Cu4 Mg1 Si3 Sr2 [P-4m2] was studied in ML-DFT-r2SCAN, where its estimated VBM–CBM gap equals 0.00 eV.
Within ML-r2SCAN with HSE06's shift, P0.75Al0.14Zr0.11O1.456N0.566 glass (remark: a learned potential made the glass; this method failed a lab check) is found to have an estimated Tauc gap energy E_T of 4.49 eV.
The (151) surface of Ge1 Ru6 Sn2 W1 Y2 [Cmmm] was studied in ML-DFT-r2SCAN, where its surface energy σ equals 1.81 J m-2.
Within ML-DFT-r2SCAN, the (104) surface of Al3 Mn8 Sn1 Sr4 Te4 [I4mm] is found to have a surface energy σ of 0.73 J m-2.
A neutral Pt vacancy in La3PdPt3 [Imm2] (Pt-rich) was studied in ML-DFT-r2SCAN, where its formation energy equals 1.79 eV.
Within ML-r2SCAN+rVV10, the (001) surface of Ca3 Fe8 Ge8 K2 [I4/mmm] is found to have a surface energy σ of 0.25 J m-2.
Cu vacancy in CuCd2GaSe4 [I-4] was studied in ML-r2SCAN with HSE06 band edges (remark: further charges may be stable), where its (0/1-) level relative to the valence band maximum equals 0.05 eV.
As2 Ca1 Pd2 [Pccn] was studied in ML-DFT-r2SCAN, where its plasma frequency equals 3.97 eV.
Ca3 S12 Sc3 Th2 Y4 [I4_1/a] was studied in ML-DFT-r2SCAN, where its estimated VBM–CBM gap equals 0.00 eV.
Ag2GaIn [C2/c] was studied in ML-DFT-r2SCAN, where its estimated VBM–CBM gap equals 0.00 eV.
The (0001) surface of Lu4 O5 [P31m] was studied in ML-RPBE, where its adsorption energy of atomic oxygen at the GGA-RPBE level equals -2.36 eV.
A neutral vacancy on the Ge sublattice (V_{Ge}) in Ge1 In2 [Fddd] (Ge-rich limit) was studied in ML-DFT-r2SCAN, where its formation energy equals 0.44 eV.